Machine-learning estimates, not calculations

monoclinic ZrO2 (space group P21/c), Cu on Zr's site next to interstitial Ni by ML-HSE06 hybrid DFT (remark: shallow levels aren't counted) -> trap level E_t − E_v (+1/0) 1.63 eV
cubic In2O3, C–N defect pair (C(i)–N(O)) by ML-estimated HSE06 hybrid DFT (remark: shallow levels aren't counted) -> trap level E_t − E_v (+5/+3) 0 eV
α-quartz SiO2 (space group P3_221, trigonal), Cu–F defect pair (Cu(i)–F(O)) by ML-predicted HSE06 hybrid DFT (remark: shallow levels aren't counted) -> trap level E_t − E_v (+2/0) 3.35 eV
wurtzite AlN (space group P63mc), Fe on Al's site next to P on N's site by estimated HSE06 hybrid DFT (remark: shallow levels aren't counted) -> trap level E_t − E_v (+3/+2) 0.32 eV
wurtzite GaN (space group P6_3mc, hexagonal), Li–vacancy defect pair (Li(i)–V(N)) by ML-estimated HSE06 hybrid DFT (remark: shallow levels aren't counted) -> trap level E_t − E_v (+2/+1) 2.38 eV
beta-Ga2O3, Sc–C defect pair (ScGa–CO) by estimated HSE06 hybrid DFT (remark: shallow levels aren't counted) -> trap level E_t − E_v (+1/0) 2.52 eV
2H-WSe2, Ta–Ta defect pair (TaW–TaW) by estimated HSE06 hybrid DFT (remark: shallow levels aren't counted) -> trap level E_t − E_v (−1/−2) 0.4 eV
cuprite Cu2O, Zr–Sc defect pair (ZrCu–ScCu) by surrogate HSE06 hybrid DFT (remark: shallow levels aren't counted) -> trap level E_t − E_v (+2/+1) 0.93 eV
CaF2 (space group Fm-3m), P on F's site next to Y on Ca's site by ML-predicted HSE06 hybrid DFT (remark: shallow levels aren't counted) -> trap level E_t − E_v (+2/+1) 3.33 eV
zincite (ZnO), N–Al defect pair (NO–AlZn) by ML-predicted HSE06 hybrid DFT (remark: shallow levels aren't counted) -> trap level E_t − E_v (+1/0) 0.57 eV
InGaZnO4 (space group P2/m, monoclinic), H–Cr defect pair (H(i)–Cr(i)), chemically ordered alloy by ML-estimated HSE06 hybrid DFT (remark: shallow levels aren't counted) -> trap level E_t − E_v (+3/+2) 1.65 eV
quartz-type GeO2, Cl–Cd defect pair (Cl(i)–Cd(Ge)) by estimated HSE06 hybrid DFT (remark: shallow levels aren't counted) -> trap level E_t − E_v (−1/−3) 5.03 eV
zinc-blende GaAs, Mo–F defect pair (MoGa–FAs) by surrogate HSE06 hybrid DFT (remark: shallow levels aren't counted) -> trap level E_t − E_v (+1/0) 0.82 eV
4H-SiC, Li–O defect pair (Li(i)–O(C)) by ML-HSE06 hybrid DFT (remark: shallow levels aren't counted) -> trap level E_t − E_v (+3/+1) 1.11 eV
zinc-blende BN, Cd–C defect pair (CdB–CB) by ML-HSE06 hybrid DFT (remark: shallow levels aren't counted) -> trap level E_t − E_v (+1/0) 0.58 eV
HfZrO4 (space group Pc, monoclinic), Mn–Si defect pair (Mn(i)–Si(Hf)), chemically ordered alloy by estimated HSE06 hybrid DFT (remark: shallow levels aren't counted) -> trap level E_t − E_v (0/−1) 4.48 eV
2H-WS2, Ta–Hf defect pair (TaW–HfW) by surrogate HSE06 hybrid DFT (remark: shallow levels aren't counted) -> trap level E_t − E_v (−1/−2) 0.68 eV
monoclinic HfO2 (space group P21/c), Ca on Hf's site next to interstitial C by ML-estimated HSE06 hybrid DFT (remark: shallow levels aren't counted) -> trap level E_t − E_v (−2/−3) 4.19 eV
rutile TiO2 (space group P42/mnm), Ge on Ti's site next to W on Ti's site by estimated HSE06 hybrid DFT (remark: shallow levels aren't counted) -> trap level E_t − E_v (+1/0) 3.13 eV
diamond cubic Si (space group Fd-3m, cubic), Se–F defect pair (SeSi–FSi) by ML-HSE06 hybrid DFT (remark: shallow levels aren't counted) -> trap level E_t − E_v (0/−1) 1.12 eV
zinc-blende SiGe, vacancy–K defect pair (VSi–KSi), chemically ordered alloy by ML-predicted HSE06 hybrid DFT (remark: shallow levels aren't counted) -> trap level E_t − E_v (0/−1) 0.47 eV
bixbyite Y2O3, Zn–Zn defect pair (ZnY–ZnY) by estimated HSE06 hybrid DFT (remark: shallow levels aren't counted) -> trap level E_t − E_v (−1/−2) 1.59 eV
beta-Si3N4, Cd–C defect pair (CdSi–CSi) by estimated HSE06 hybrid DFT (remark: shallow levels aren't counted) -> trap level E_t − E_v (0/−1) 1.14 eV
cubic BAs, As–Ca defect pair (As(i)–Ca(B)) by estimated HSE06 hybrid DFT (remark: shallow levels aren't counted) -> trap level E_t − E_v (−1/−2) 1.72 eV